{"formula": "Hf3TiSn4O12", "sg": "#2", "xc": "ML-DFT (r2SCAN)", "conduction-band effective mass [m0]": 3.8}
{"formula": "GdRu2B2", "sg": "Fddd", "xc": "ML-hybrid DFT (HSE06)", "predicted band-gap energy [eV]": 0.00}
{"formula": "silicon(111)/dicopper antimonide interface", "xc": "ML-DFT (r2SCAN)", "interface energy [J/m2]": 0.51}
{"formula": "SnSr on amorphous HfO2", "xc": "ML-DFT (r2SCAN)", "remark": "a learned potential made the glass; this method failed a lab check", "effective gate work function φm,eff [eV]": 3.28}
{"formula": "InxGa1−xSb (x = 0.125)/ZnxCd1−xSe (x = 0.5625) heterojunction grown on GaAs(110)", "xc": "ML-HSE06 + spin-orbit coupling", "remark": "this method failed a lab check", "band offset VBM(In0.125Ga0.875Sb) − VBM(Zn0.5625Cd0.4375Se) [eV]": 1.92}
{"formula": "NaLuMo2O8", "sg": "#60", "xc": "ML-hybrid DFT (HSE06)", "predicted band-gap energy [eV]": 4.93}
{"formula": "Sr2CoCrO6", "sg": "#8", "case": "chromium vacancy migration, ion charge: 2, path: the easiest", "xc": "ML-HSE06 on a learned potential's paths", "migration energy barrier [eV]": 2.19}
{"formula": "melt-quenched amorphous (Ta2O5)0.229(Al2O3)0.2(TiO2)0.371(ZrO2)0.2", "xc": "ML-r2SCAN+rVV10", "remark": "a learned potential made the glass", "ρ [g/cm3]": 5.54}
{"formula": "single-layer tin monosulfide contacted by titanium nitride (110)", "xc": "ML-r2SCAN+rVV10 with HSE06 band edges", "remark": "this method failed a lab check", "φBn [eV]": 1.05}
{"formula": "BaTa6Zn5InSb", "sg": "#156", "xc": "ML-DFT (r2SCAN)", "predicted band-gap energy [eV]": 0.00}
{"formula": "lanthanum stannate (100) covered by gold(111)", "xc": "ML-r2SCAN+rVV10", "remark": "this method failed a lab check", "interface separation energy [J/m2]": 0.95}
{"formula": "TiTaNb4Sn2", "sg": "P-4m2", "case": "(112) surface", "xc": "ML-DFT (r2SCAN)", "workfunction [eV]": 3.97}
{"formula": "ZrFe2Al5", "sg": "I4/mmm", "xc": "ML-DFT (r2SCAN)", "bare plasma frequency ωpl [eV]": 3.24}
{"formula": "Ag2TaTeF11", "sg": "#2", "xc": "ML-r2SCAN+rVV10", "E_f [eV atom⁻¹]": -2.49}
{"formula": "WCrCo2Ta2(010) slab", "sg": "#31", "xc": "ML-DFT (r2SCAN)", "specific surface energy [J/m2]": 2.98}
{"formula": "LiAlTa2O5(0001) slab", "sg": "#188", "xc": "ML-DFT (r2SCAN)", "IP [eV]": 2.15}
{"formula": "Pr2(I2O6)(IO3)4", "sg": "#14", "case": "praseodymium vacancy migration, ion charge: 3, path: the easiest", "xc": "ML-HSE06 on a learned potential's paths", "migration energy barrier [eV]": 2.29}
{"formula": "Fr2NaAg2I5", "sg": "C2/m", "xc": "ML-r2SCAN+rVV10", "effective mass of holes [m0]": 1.43}
{"formula": "AgCuAl2O4", "sg": "#187", "case": "hydrogen interstitial (H_i)", "xc": "ML-hybrid DFT (HSE06)", "remark": "further charges may be stable", "ε(0/+1) − Ev [eV]": 0.80}
{"formula": "TiIrP(101) slab", "sg": "#62", "xc": "ML-DFT (PBEsol)", "workfunction [eV]": 4.01}
{"formula": "Ca3MgSeS3", "sg": "#85", "xc": "ML-DFT (r2SCAN)", "static dielectric constant κ": 12.6}
{"formula": "C8H6Cu2Br2N2", "sg": "#14", "xc": "ML-r2SCAN+rVV10", "conduction-band effective mass [m0]": 5.1}
{"formula": "BaMnS3", "sg": "Pnma", "case": "S on Mn's site", "xc": "ML-r2SCAN+rVV10 with HSE06 band edges", "remark": "further charges may be stable", "ε(0/+1) − Ev [eV]": 0.43}
{"formula": "In0.3125Ga0.6875As0.375Sb0.625/In0.375Al0.625As0.875Sb0.125 heterojunction grown on InP(001)", "xc": "ML-HSE06 + spin-orbit coupling", "remark": "this method failed a lab check", "band offset CBM(In0.375Al0.625As0.875Sb0.125) − CBM(In0.3125Ga0.6875As0.375Sb0.625) [eV]": 0.24}